Estimates, from a fitted model

# ML-estimated thermal conductivity [W/(cm K)]; ML-estimated bulk modulus [GPa]
CaEuCd4As2P2 0.018, 56
PbS2 0.015, 56
Sb0.4Cr0.6C 0.22, 114
CaNi0.04Mg1.96As2 0.050, 51
NdSb4AgO12 0.031, 145
Cd2Ge 0.12, 59
Li3SnP7 0.029, 40.5
Rb7Mn12Bi12 0.021, 24.7